Estimated by a model fitted to DFT

{"compound": "film of fcc Cu(100) on L12 Ni3Si(110)", "method": "estimated r²SCAN+rVV10", "W_sep [J m⁻²]": 4.18}
{"compound": "film of 4H SiC(10-10) on zircon-type YVO4(110)", "method": "estimated r²SCAN+rVV10", "W_sep [J m⁻²]": 2.22}
{"compound": "film of antifluorite Mg2Si(110) on α-BiTaO4(010)", "method": "estimated r²SCAN+rVV10", "W_sep [J m⁻²]": 0.86}
{"compound": "I4/mcm Ta2Ni(110) on Pm-3m LuPd(111)", "method": "estimated r²SCAN+rVV10", "W_sep [J m⁻²]": 4.24}
{"compound": "Co(0001)/KBr(001) stack", "method": "estimated r²SCAN+rVV10", "remark": "this method failed a lab check: a work of adhesion's change between two substrates", "W_sep [J m⁻²]": 0.42}
{"compound": "film of orthorhombic Ca2Sn(001) on 4H SiC(11-20)", "method": "estimated r²SCAN+rVV10", "W_sep [J m⁻²]": 1.62}
{"compound": "film of hexagonal TaB2(0001) on cubic PdCu3(110)", "method": "estimated r²SCAN+rVV10", "W_sep [J m⁻²]": 4.22}
{"compound": "Al3Sc(111) on WO3(001) (monoclinic tungsten trioxide structure)", "method": "estimated r²SCAN+rVV10", "remark": "this method failed a lab check: a work of adhesion's change between two substrates", "W_sep [J m⁻²]": 2.09}
{"compound": "film of cubic TiRu(100) on monoclinic Cu2SnS3(010)", "method": "estimated r²SCAN+rVV10", "remark": "this method failed a lab check: work of separation", "W_sep [J m⁻²]": 3.29}
{"compound": "film of cubic ZnSe(100) on α-SeO2(100)", "method": "estimated r²SCAN+rVV10", "W_sep [J m⁻²]": 0.43}
{"compound": "film of hexagonal BaAg5(11-21) on fcc Cu(111)", "method": "estimated r²SCAN+rVV10", "W_sep [J m⁻²]": 2.14}
{"compound": "film of orthorhombic YGe3(001) on tetragonal Ba2Nb5O9(001)", "method": "estimated r²SCAN+rVV10", "W_sep [J m⁻²]": 1.1}
{"compound": "film of palmierite-type Ba3P2O8(01-15) on hexagonal WS2(0001)", "method": "estimated r²SCAN+rVV10", "W_sep [J m⁻²]": 0.39}
{"compound": "CuPd(110)/C54-type TiSi2(001) stack", "method": "estimated r²SCAN+rVV10", "remark": "this method has passed no lab check, and failed one on pairs that react", "W_sep [J m⁻²]": 3.77}
{"compound": "P4/mmm TaRu(110) on P-62m Pd2Si(10-10)", "method": "estimated r²SCAN+rVV10", "W_sep [J m⁻²]": 4.24}
{"compound": "Co(0001)/LiCl(001) stack", "method": "estimated r²SCAN+rVV10", "remark": "this method failed a lab check: a work of adhesion's change between two substrates", "W_sep [J m⁻²]": 0.4}
{"compound": "I-4 ZnAl2Te4(100) on F-43m CuCl(100)", "method": "estimated r²SCAN+rVV10", "W_sep [J m⁻²]": 1.01}
{"compound": "film of trigonal TiSe2(0001) on orthorhombic LaOS(201)", "method": "estimated r²SCAN+rVV10", "remark": "this method failed a lab check: work of separation", "W_sep [J m⁻²]": 0.4}
{"compound": "film of cubic Si(110) on cubic Rb2O(110)", "method": "estimated r²SCAN+rVV10", "W_sep [J m⁻²]": 1.42}
{"compound": "P-6m2 NbN(10-12) on Imma Zn2SnO4(010) [spinel (110)]", "method": "estimated r²SCAN+rVV10", "remark": "this method failed a lab check: work of separation", "W_sep [J m⁻²]": 4.24}
{"compound": "film of rock-salt TbTe(100) on cubic KCl(110)", "method": "estimated r²SCAN+rVV10", "remark": "this method failed a lab check: work of separation", "W_sep [J m⁻²]": 0.35}
{"compound": "film of hexagonal Hf5Ge3(0001) on orthorhombic YCuS2(001)", "method": "estimated r²SCAN+rVV10", "remark": "this method failed a lab check: work of separation", "W_sep [J m⁻²]": 1.5}
{"compound": "film of hexagonal LaGa2(10-12) on cubic InP(100)", "method": "estimated r²SCAN+rVV10", "remark": "this method failed a lab check: work of separation", "W_sep [J m⁻²]": 2.26}
{"compound": "P6/mmm VB2(10-12) on Im-3m K(100)", "method": "estimated r²SCAN+rVV10", "W_sep [J m⁻²]": 1.28}
{"compound": "film of hexagonal WC(10-11) on cubic TmMg(110)", "method": "estimated r²SCAN+rVV10", "W_sep [J m⁻²]": 3.34}
{"compound": "film of hexagonal La(0001) on monoclinic LaNbO4(110)", "method": "estimated r²SCAN+rVV10", "remark": "this method failed a lab check: work of separation", "W_sep [J m⁻²]": 1.23}
{"compound": "film of tetragonal ZrO2(100) on monoclinic BiVO4(010)", "method": "estimated r²SCAN+rVV10", "W_sep [J m⁻²]": 1.43}
{"compound": "film of hexagonal La(0001) on orthorhombic InGaN2(010) [wurtzite (10-10)]", "method": "estimated r²SCAN+rVV10", "remark": "this method failed a lab check: work of separation", "W_sep [J m⁻²]": 3.05}
{"compound": "film of fcc Ag(110) on anti-ThCr2Si2-type La2BiO2(101)", "method": "estimated r²SCAN+rVV10", "W_sep [J m⁻²]": 1.22}
{"compound": "Cu(001) on NaF(110) (rock salt structure)", "method": "estimated r²SCAN+rVV10", "remark": "this method failed a lab check: a work of adhesion's change between two substrates", "W_sep [J m⁻²]": 0.57}
{"compound": "film of δ-Ni2Si(100) on monoclinic TaSb2(20-1)", "method": "estimated r²SCAN+rVV10", "W_sep [J m⁻²]": 2.57}
{"compound": "film of Td-WTe2(001) on orthorhombic Y3Ge5(010)", "method": "estimated r²SCAN+rVV10", "W_sep [J m⁻²]": 0.66}